Estimates, from a fitted model

Table. ML-estimated formation enthalpy [eV/atom].
B3S8, -0.41
Lu6Te5O22, -2.5
KAl3, -0.09
Al0.06Cd0.94Cr2Se3.93, -0.74
IrK4O4, -1.4
P2O, -0.9
Sn2Be3Li8Se11, -1.0
Ca3Ga3O14TaTi2 (P321), -3.0
AgTl2S3I (F-43m), -0.28
AlLa2HCl2O4, -3.1
GaSe2, -0.61
InTa (Fm-3m), 0.02
BiS0.59Se0.41I, -0.38
Li14H9SCl3O13, -1.8
Ni7Pt, -0.06
Y4AgF13, -4.0
Ba5B3S9Cl, -1.7
BiSe3Cl15, -0.54
CsCaFeI6, -1.2
Ba2Al2O2, -1.9
MnKO2, -2.0
Pb5WO8, -1.5
PtMg, -0.8
Na4SeI2O4, -1.5
Li6CaSn3Ni2, -0.42
HoCsBr4, -2.2
NRh4, 0.15
Ce2N3 (P-3m1), -1.6
NbMo2, -0.04
Al2GeO5, -2.9
SrH2O2, -2.0
CrIn6OsCe2, -0.36